At the ML-DFT-r2SCAN level, a (102)-oriented surface of Co-Ni-Pt compound Co4Ni4Pt5 (space group I4/m, tetragonal) shows a work function of 4.81 eV.